amorphous Si2P2O7 on 4H-SiC | ML-r2SCAN with hybrid band edges (remark: a learned potential made the glass; this method failed a lab check) | electron barrier height 4.18 eV
GaN covered by a-Sr0.8Al0.2O0.8N0.2 | ML-r2SCAN with hybrid band edges (remark: a learned potential made the glass; this method failed a lab check) | electron barrier height 0.62 eV
amorphous Ho2O3 on Si | ML-r2SCAN with hybrid band edges (remark: a learned potential made the glass; this method failed a lab check; 4f levels left out) | electron barrier height 1.48 eV
single-layer WSe2 covered by a-Lu0.6Sr0.4O1.9 | ML-r2SCAN with hybrid band edges (remark: a learned potential made the glass; this method failed a lab check) | electron barrier height 2.80 eV
amorphous Y0.6Ho0.4O1.29N0.14 on GaN | ML-r2SCAN with hybrid band edges (remark: a learned potential made the glass; this method failed a lab check; 4f levels left out) | electron barrier height 1.25 eV
amorphous Si0.7Hf0.3O2 on Ga2AsP | ML-r2SCAN with hybrid band edges (remark: a learned potential made the glass; this method failed a lab check) | electron barrier height 2.95 eV
amorphous Y0.7Nd0.3O1.5 on 4H-SiC | ML-r2SCAN with hybrid band edges (remark: a learned potential made the glass; this method failed a lab check; 4f levels left out) | electron barrier height -0.15 eV
amorphous B0.6Ca0.4O1.3 on GaN | ML-r2SCAN with hybrid band edges (remark: a learned potential made the glass; this method failed a lab check) | electron barrier height 3.06 eV